Crystal & Space group & Theory & Bulk modulus B [GPa] \\
\hline
AgSrGaSe₃ & Cc, No. 9 & ML-r²SCAN & 41.8 \\